Approximate values: calculated results with some random noise added.

With the approximate PBE0 functional, the binding energy E<sub>b</sub> (energy cost of separating the pair) for (Si<sub>Hf</sub>–O<sub>i</sub>)<sup>1+</sup> from Si<sub>Hf</sub><sup>0</sup> + O<sub>i</sub><sup>1+</sup> for silicon at the hafnium position neighboring an oxygen interstitial in baddeleyite-type hafnium oxide works out to about 0.84 eV.
Applied to germanium at the aluminum position neighboring germanium at the aluminum position in aluminum nitride, approximate PBE0 gives the binding energy E<sub>b</sub> (energy cost of separating the pair) for (Ge<sub>Al</sub>–Ge<sub>Al</sub>)<sup>2+</sup> from Ge<sub>Al</sub><sup>1+</sup> + Ge<sub>Al</sub><sup>1+</sup> as -1.29 eV.
Checked the approximate HSE06 hybrid DFT binding energy E<sub>b</sub> (energy cost of separating the pair) for E<sub>F</sub> at the VBM for fluorine at the oxygen position neighboring a silicon vacancy defect in zirconium silicate (I4<sub>1</sub>/amd, #141) (remark: F_O–v_Si(+1) can rearrange into a lower defect; the host may rearrange around F_O–v_Si(+1); F_O–v_Si can rearrange into a lower defect; v_Si(0) can rearrange into a lower defect; the host may rearrange around v_Si(0); v_Si can rearrange into a lower defect) and got about 1.9 eV.
The value we adopt for the approximate r2SCAN meta-GGA binding energy E<sub>b</sub> (energy cost of separating the pair) for (Al<sub>Si</sub>–Zn<sub>Si</sub>)<sup>1-</sup> from Al<sub>Si</sub><sup>1-</sup> + Zn<sub>Si</sub><sup>0</sup> of substitutional aluminum neighboring substitutional zinc in silicon is about 0.7 eV.
With exchange and correlation described by approximate HSE06 hybrid DFT, the binding energy E<sub>b</sub> (energy cost of separating the pair) for E<sub>F</sub> at midgap for Sn on Si's site next to interstitial Si in diamond cubic Si (Fd-3m) is -0.12 eV.
The binding energy E<sub>b</sub> (energy cost of separating the pair) for (As<sub>B</sub>–Be<sub>B</sub>)<sup>1-</sup> from As<sub>B</sub><sup>0</sup> + Be<sub>B</sub><sup>1-</sup> for antisite arsenic on the boron sublattice neighboring beryllium at the boron position in cubic boron arsenide, according to approximate HSE06 hybrid DFT, is 0.33 eV.
Here the binding energy E<sub>b</sub> (energy cost of separating the pair) for E<sub>F</sub> at midgap for beryllium at the boron position neighboring a boron vacancy defect in cubic boron arsenide is given by approximate HSE06 hybrid DFT as about 0.35 eV.
The table lists the approximate PBE0 binding energy E<sub>b</sub> (energy cost of separating the pair) for (F<sub>O</sub>–v<sub>Mg</sub>)<sup>0</sup> from F<sub>O</sub><sup>1+</sup> + v<sub>Mg</sub><sup>1-</sup> for fluorine at the oxygen position neighboring a magnesium vacancy defect in magnesium oxide as 1.60 eV.
Question: For Hf on Al's site next to interstitial O in α-Al2O3 (R-3c), what is the binding energy E<sub>b</sub> (energy cost of separating the pair) for (Hf<sub>Al</sub>–O<sub>i</sub>)<sup>2+</sup> from Hf<sub>Al</sub><sup>1+</sup> + O<sub>i</sub><sup>1+</sup> in approximate PBE0? Answer: about 0.00 eV.
The value we adopt for the approximate HSE06 hybrid DFT binding energy E<sub>b</sub> (energy cost of separating the pair) for (Al<sub>Hf</sub>–Si<sub>Hf</sub>)<sup>1+</sup> from Al<sub>Hf</sub><sup>0</sup> + Si<sub>Hf</sub><sup>1+</sup> of Al on Hf's site next to Si on Hf's site in monoclinic HfO2 (P21/c) (remark: the host may rearrange around Al_Hf–Si_Hf(+1)) is about 0.93 eV.
With exchange and correlation described by approximate HSE06 hybrid DFT, the binding energy E<sub>b</sub> (energy cost of separating the pair) for E<sub>F</sub> at midgap for P on C's site next to S on C's site in 4H-SiC (P63mc) is about -1.04 eV.
The binding energy E<sub>b</sub> (energy cost of separating the pair) for (C<sub>B</sub>–Si<sub>B</sub>)<sup>0</sup> from C<sub>B</sub><sup>1-</sup> + Si<sub>B</sub><sup>1+</sup> obtained with approximate r2SCAN meta-GGA for carbon at the boron position neighboring silicon at the boron position in boron nitride (F-43m, #216) is about 2.04 eV.
Modelling boron at the magnesium position neighboring boron at the magnesium position in magnesium oxide with approximate r2SCAN meta-GGA, one finds that the binding energy E<sub>b</sub> (energy cost of separating the pair) for (B<sub>Mg</sub>–B<sub>Mg</sub>)<sup>2+</sup> from B<sub>Mg</sub><sup>1+</sup> + B<sub>Mg</sub><sup>1+</sup> is 0.98 eV.
Checked the approximate HSE06 hybrid DFT binding energy E<sub>b</sub> (energy cost of separating the pair) for (S<sub>O</sub>–Ti<sub>Hf</sub>)<sup>2+</sup> from S<sub>O</sub><sup>2+</sup> + Ti<sub>Hf</sub><sup>0</sup> for sulfur at the oxygen position neighboring titanium at the hafnium position in monoclinic hafnium oxide and got about 0.3 eV.
Within the approximate HSE06 hybrid DFT approximation, the binding energy E<sub>b</sub> (energy cost of separating the pair) for E<sub>F</sub> at the CBM for magnesium at the hafnium position neighboring titanium at the hafnium position in monoclinic hafnium oxide (remark: Mg_Hf–Ti_Hf(-4) may not be converged) takes the value -0.33 eV.
At the approximate HSE06 hybrid DFT level, the binding energy E<sub>b</sub> (energy cost of separating the pair) for Fermi level at the host's own trapped hole's level for silicon at the indium position neighboring zirconium at the indium position in c-indium oxide is about -0.36 eV.
